Surrogate-model predictions

surrogate DFT (r2SCAN) predicts that Au_i migration in zircon-type HfSiO4 (space group #141) (doubly positive) has a migration barrier of 0.61 eV.